A fitted model's guesses for materials that may not exist (not calculations).

strontium cadmium oxide SrCd₂O₃ (Immm, orthorhombic); ML-r2SCAN; high-frequency dielectric constant ε∞ (r2SCAN) 4.77
Mo₂O₂BrCl₅ (Pc, monoclinic); ML-HSE06; ε∞ 3.83
cesium yttrium copper selenide CsY₂CuSe₄ (Cmcm, orthorhombic); ML-r2SCAN; high-frequency dielectric constant ε∞ (r2SCAN) 6.49
strontium tungsten oxide SrW₂O₇ (Pm, monoclinic); ML-r2SCAN; high-frequency dielectric constant ε∞ (r2SCAN) 4.65
Cr2Co3O8 (C2); ML-r²SCAN+U and HSE06; ε∞ 7.13
yttrium lead ruthenium oxide Y₂PbRuO₈ (C2, monoclinic); ML-r²SCAN and HSE06; ε∞ 5.79
HgSO₄·3H₂O (Cc, monoclinic); ML-r²SCANh; ε∞ 2.69
magnesium zinc tin fluoride MgZnSnF₆ (P312, trigonal); ML-r²SCAN and HSE06; ε∞ 2.51
Er₂H₁₂C₁₉F₈ (P3̄m1, trigonal); ML-r²SCAN and r²SCAN+rVV10; ε∞ 3.35
CdZnAsI (R3m, rhombohedral); ML-r2SCAN; high-frequency dielectric constant ε∞ (r2SCAN) 7.41
Mg2Pt3O8 (C2/m); ML-r2SCAN; ε∞ 5.54
calcium aluminum phosphide Ca₁₁AlP₉ (P23, cubic); ML-r2SCAN; high-frequency dielectric constant ε∞ (r2SCAN) 8.1
Na3Al3Si4O14 (Imm2); ML-r2SCAN; high-frequency dielectric constant ε∞ (r2SCAN) 2.27
LuLaAl2O6 (C2/m); ML-r²SCAN0; ε∞ 3.57
Zn₂InAsN₄ (I4̄, tetragonal); ML-HSE06; ε∞ 5.63
cesium rubidium vanadium fluoride CsRb₂VF₈ (Cmm2, orthorhombic); ML-r²SCAN+U; ε∞ 2.28